Within ML-r2SCAN, amorphous B24.4Si13.2Al5.1O30.4N26.9 (remark: a learned potential made the glass) is found to have a static k value of 5.2.

NbTi in contact with a-ZrO2 was studied in ML-r2SCAN (remark: a learned potential made the glass; this method failed a lab check), where its effective metal work function equals 3.8 eV.

ordered CdSe0.8S0.2 [R3m] was studied in ML-HSE06, where its estimated Eg equals 1.5 eV.

Fm-3m Au(111) on R-3 La4Ti3O12(01-12) was studied in ML-r²SCAN+rVV10 with HSE06 band edges (remark: this method failed a lab check), where its Ec − EF at the interface equals 2.5 eV.